Estimates, from a fitted model

Table. ML-estimated Hill shear modulus [GPa].
hexagonal CeV6In6 (P6/mmm): 61
Ta6FeSiC4: 140
RbInH4: 5.7
PrAgSe2: 25
Zr3P2: 70
Ba2Te2HgCl2: 13
AlTi3N: 90
Cr3N2: 150
Zr0.7Hf0.3C (Fm-3m): 170
rhombohedral Bi0.87Sb0.13 (R-3m): 13
Y2InGe2: 35
Ru5Si3: 100
GaBMo: 130
La15N19: 48
SrDy2Ga2O7: 77
Pd0.6Ni0.4O2: 57
Tl2Se3: 9
CeFe8Cr4: 71
Ca2Si2Ge: 38
BaCr2SnP2S10: 20
orthorhombic RbYCdTe3 (Cmcm): 12
Gd3Hf2: 29
Ta0.94Zr0.06C: 220
Nd6Zr6GeO23: 80